Predictions of a model fitted to DFT for known or invented materials (not simulated directly)

crystal & symmetry & method & ΔE(VB1–VB2) [eV] \\
\hline
Fr3KCl4 & Cmmm & ML-r2SCAN+rVV10 & 0.00 \\
Ca2Mg(BiO3)2 & R-3m & ML-r2SCAN & 0.17 \\
Sr4H6O2S4 & P-1 & ML-r2SCAN+rVV10 & 0.03 \\
Ba3Pb2(BO3)3F & C2221 & ML-r2SCAN & 0.18 \\
TbOBr & P4/nmm & ML-r2SCAN+rVV10 & 0.01 \\
P16H12N2S & P-1 & ML-r2SCAN+rVV10 & 0.02 \\
Bi2MgMnS4Br2 & C2/m & ML-r2SCAN & 0.13 \\
Ba2InBiSe6 & Imm2 & ML-r2SCAN & 0.08 \\
Sr2TiGeS5 & Cmc21 & ML-r2SCAN & 0.47 \\
GaV(PO4)2(SeO4) & Cc & ML-r2SCAN & 0.07 \\
BaZnP4O12 & P21/c & ML-r2SCAN & 0.00 \\
Fr2NaAl3F12 & R-3m & ML-r2SCAN & 0.00 \\
Li3Mg2H7 & I4/mmm & ML-r2SCAN & 0.25 \\
Lu6Mg3In11P19 & C2/c & ML-r2SCAN+rVV10 & 0.01 \\
S15H15F2BrO3 & P-1 & ML-r2SCAN+rVV10 & 0.02 \\
K4PdPtSe4 & Immm & ML-r2SCAN+rVV10 & 0.11 \\